Formula, Symmetry, Theory, ν of the strongest IR band [cm⁻¹]
KHg5Br11, C2/m, ML-r2SCAN+rVV10 and r2SCAN, 137